Machine-learning estimates, not calculations

[ML-r2SCAN+rVV10] TiAl(001) [P4/mmm]/Y2C3(100) [I-43d] interface: work of separation = 3.7 J/m^2